Surrogate-model predictions

{"compound": "SiC", "space_group": "P63mc", "system": "+1 state of interstitial W, 4H", "method": "ML-estimated HSE06", "long-range migration barrier [eV]": 2.63}
{"compound": "alpha-GaN", "system": "Sb_Ga substitutional defect immediately neighbouring substitutional Mo on the Ga site", "method": "ML-predicted HSE06", "remark": "shallow levels aren't counted", "ε(+3/+2) − E_V [eV]": 1.67}
{"compound": "wurtzite ZnO", "space_group": "P63mc", "system": "Ge_Zn-Nb_Zn pair", "method": "ML-estimated HSE06", "E_B (neutral) [eV]": 0.29}
{"compound": "zircon, ZrSiO4", "system": "gallium substituting for silicon paired with a nitrogen atom occupying an oxygen site", "method": "estimated HSE06", "remark": "shallow levels aren't counted", "(+1/0) level measured from the valence band maximum [eV]": 1.78}